Machine-learning estimates, not calculations

cubic CdTe(110)/tetragonal ZnF2(110) interface
functional: ML-predicted r2SCAN+rVV10
work of separation: 0.61 J/m^2

WC-type ZrTe(10-11)/MgCu2-type ScNi2(110) interface
functional: ML-predicted r2SCAN+rVV10
work of separation: 3.1 J/m^2